Provenance: each value below was estimated by a machine-learned model emulating the named method, and none was calculated or measured. Some random noise has been added.

We report the ML-predicted r2SCAN+rVV10 interfacial work of separation for the Cd(0001)/V-terminated SrVO₃(001) interface with Cl at a coverage of 1.06 ML (remark: this method has passed no lab check, and failed one on pairs that react) as about 0.9 J m-2.
Checked the ML-predicted r²SCAN best-site segregation energy for a single Ni interstitial at the interface that Si(111) forms with ErS (remark: an idealized interface) and got about -0.9 eV.
Next is TiN(110) coated with K(110), with 3.5 atoms of B per square nanometre at the boundary (remark: not checked against measurements), where ML-predicted r²SCAN puts the relaxed work of separation (cost per unit area of detaching the film, with the impurity on the more favourable face) at 0.4 J m-2.
With the ML-predicted r²SCAN functional, the work of separation after relaxation for PtCoO₂(112̄0) covered first with Mg at a coverage of 2/3 ML and then with Rh(111) (remark: not checked against measurements) works out to about 2.5 J m-2.
The pair stabilization energy (energy saved by combining two neutral defects into a neutral complex) that ML-predicted HSE assigns to the 1NN complex of the Pt adatom with As on the S sublattice in 1L MoS₂ is about 1.9 eV.
ML-predicted HSE puts the pairing energy (positive means attraction) for neutral defects for a magnesium substitutional neighboring a palladium substitutional (Mg_Ge–Pd_Ge) in diamond-cubic Ge at 1.5 eV.
Using ML-predicted r²SCAN, we find that the interfacial segregation energy (energy at the preferred interface site, taking the semiconductor interior as zero) for the As-on-Si substitution at the plane of contact between Gd₃Si₅ (AlB2 type with ordered vacancies) and SiGe(110) (remark: an idealized interface) is -2.2 eV.
Question: For Cr at an interstitial site paired with Sc at an interstitial site in Si, what is the pair binding energy for neutral pair from neutral constituents (isolated defects minus complex) in ML-predicted HSE? Answer: 1.0 eV.
The ML-predicted r²SCAN prediction for the dopant segregation energy (best interface site relative to the semiconductor interior, negative if the interface is preferred) of a single Te atom replacing Ge in the interfacial region of HfSi (FeB type)/Ge(110) (remark: an idealized interface) is -2.44 eV.
For interstitial Zr in the interfacial region of V₃B₂/Si(001) (remark: an idealized interface), the ML-predicted r²SCAN solute segregation energy (energy with the dopant at its preferred interface site less that with it in the semiconductor) is -2.9 eV.
Method: ML-predicted r²SCAN; property: work of separation after relaxation; structure: CuZn(110) on TaSi₂(112̄1) with C at a coverage of 0.40 ML between them (remark: not checked against measurements); value: about 2.0 J m-2.
What does ML-predicted r2SCAN+rVV10 give for the relaxed interfacial work of separation of the Au(001)/ZnF₂(110) boundary decorated with 3.9e14 atoms/cm² of Mg (remark: this method failed a lab check: a work of adhesion's change between two substrates)? 1.11 J m-2.
Result for the vacancy-centred ZnPV cluster in diamond-cubic Ge (Fd-3m), ML-predicted HSE level, total complex binding energy (summed formation energies of the neutral constituents minus that of the neutral cluster): about 2.46 eV.
The ML-predicted HSE binding energy (positive if they attract) (between neutral defects) for O at an interstitial site adjacent to a S dopant on a Sb site (O_i–S_Sb) in zinc-blende gallium antimonide is 0.7 eV.
The table lists the ML-predicted r²SCAN segregation energy (minimum dopant energy over interface sites minus its energy within the semiconductor) for one Fe atom in an interstitial position at the interface of Si(001) with an overlayer of Eu (remark: an idealized interface) as -4.15 eV.
In the case of a complex of a substitutional Fe atom and interstitial O in diamond-cubic germanium, the binding energy (positive if they attract) (between neutral defects) from ML-predicted HSE is about 0.83 eV.
